Estimates, from a fitted model

# ML-estimated direct gap [eV]; ML-estimated shear modulus μ [GPa]; ML-estimated Debye temperature θ_D [K]; ML-estimated formation enthalpy [eV atom⁻¹]
As4Br11N3 is 3.0 6.0 130 -0.21
AgIn0.92Sn0.08O2 is 2.9 34.0 290 -1.25
Si0.2N0.8 is 6.0 23.4 470 0.03
CsY5N5 is 1.8 51 380 -1.62
Li3TaS4 is 3.5 11.7 240 -1.34
cubic Mg3PN (Pm-3m, cubic) is 2.2 78 650 -0.90
SrHoTlS3 is 3.0 27.7 230 -1.90
Co(SiSb)3 is 0.78 53 360 -0.11
Cs2Rb2SeO3 is 3.2 8.4 150 -1.49
Ca2HfTe4 is 0.8 19.0 190 -1.42
Li2HfO3 is 5.8 70 490 -3.09
CuBW2O8 is 1.6 46.4 380 -2.05
Zn3Ag2Ge2S8 is 3.0 24.5 290 -0.64
As0.5Hf0.22N0.5O1.78 is 5.3 25.9 310 -1.56
MoTe1.4Se0.6 is 1.0 31.1 220 -0.44
Cu0.94Ag0.06Sb5S8 (Fd-3m) is 1.0 18.2 220 -0.30